Machine-learning estimates, not calculations

ML-estimated HSE predicts that interstitial Cl diffusion in rutile TiO2 (triply positive) has a migration barrier of 1.27 eV.

ML-predicted r²SCAN gives N migration by the interstitial mechanism in CaF2 (Fm-3m) (fluorite-type, charge -3) a migration barrier of 1.63 eV.

ML-estimated r²SCAN predicts that interstitial I diffusion in monoclinic HfO2 (singly negative) has a migration barrier of 1.72 eV.

ML-estimated r²SCAN predicts that interstitial Ge diffusion in CdTe (singly positive) has a migration barrier of 0.6 eV.

estimated HSE predicts that vacancy-assisted diffusion of substitutional Mn on Ga sites in β-Ga2O3 (net charge -4) has a migration barrier of 2.06 eV.